Machine-learning estimates, not calculations

| formula | method | remark | work of separation [J/m2] |
|---|---|---|---|
| NbAs2 (20-1) on a hexagonal CdSe (10-10) substrate | surrogate r²SCAN+rVV10 | this method failed a lab check: work of separation | 0.83 |
| fcc Co (100) on a ScSe (100) substrate | surrogate r²SCAN+rVV10 | - | 2.06 |
| CoAl (110)–CaF2 (110) interface | surrogate r²SCAN+rVV10 | this method failed a lab check: a work of adhesion's change between two substrates | 0.58 |
| Cmcm ZrSi(001) on P63mc ZnS(10-10) | surrogate r²SCAN+rVV10 | this method failed a lab check: work of separation | 1.21 |
| P4/mmm MnPt(001) on R-3m NaRhO2(10-14) | surrogate r²SCAN+rVV10 | this method failed a lab check: work of separation | 2.78 |
| Ti9Se2 (100) on a CaIn2P2 (0001) substrate | surrogate r²SCAN+rVV10 | this method failed a lab check: work of separation | 2.62 |
| PrH2 (110) on an AlB2-type YSi2 (10-11) substrate | surrogate r²SCAN+rVV10 | - | 1.5 |
| ZrRu (100) on a TiSe (10-10) substrate | surrogate r²SCAN+rVV10 | - | 2.96 |
| BaSrTi2O6 (100) [perovskite (110)] on a C-type Pr2O3 (110) substrate | surrogate r²SCAN+rVV10 | - | 1.72 |
| P6/mmm YCu5(0001) on P4/mmm CuAu(101) | surrogate r²SCAN+rVV10 | - | 3.09 |
| Pb (001)–Ni2B (101) interface | surrogate r²SCAN+rVV10 | this method has passed no lab check, and failed one on pairs that react | 2.23 |
| LaZn (111) on a Hf2Ge (112) substrate | surrogate r²SCAN+rVV10 | - | 2.93 |
| NbRu (110) on a V3B4 (001) substrate | surrogate r²SCAN+rVV10 | - | 5.26 |
| Im-3m Cr(100) on Pbcn W2C(101) | surrogate r²SCAN+rVV10 | - | 4.92 |
| NbSe2 (0001) on a MgTiO3 (0001) substrate | surrogate r²SCAN+rVV10 | this method failed a lab check: work of separation | 0.53 |
| AcOCl (001) on a Mg2NF (101) substrate | surrogate r²SCAN+rVV10 | - | 0.35 |
| P-31m Ta2N(10-10) on Pnma PtSi(100) | surrogate r²SCAN+rVV10 | - | 3.6 |
| Zr2Si (001) on a PtO2 (110) substrate | surrogate r²SCAN+rVV10 | this method failed a lab check: work of separation | 6.64 |
| Pd (111)–NiGe (210) interface | surrogate r²SCAN+rVV10 | this method has passed no lab check, and failed one on pairs that react | 3.4 |
| AlB2-type YSi2 (10-11) on a Bi4Se3 (0001) substrate | surrogate r²SCAN+rVV10 | - | 0.6 |
| P63/mmc PtSb(10-11) on P63mc BeO(10-10) | surrogate r²SCAN+rVV10 | this method failed a lab check: work of separation | 0.61 |
| LaGaO3 (110) on a MgF2 (101) substrate | surrogate r²SCAN+rVV10 | - | 1.16 |
| Zr3Al3C5 (0001) on a SnSe2 (0001) substrate | surrogate r²SCAN+rVV10 | this method failed a lab check: work of separation | 1.8 |
| P-4m2 AlInAs2(112) [zincblende (110)] on I-42m Cu2ZnSiTe4(110) | surrogate r²SCAN+rVV10 | - | 0.77 |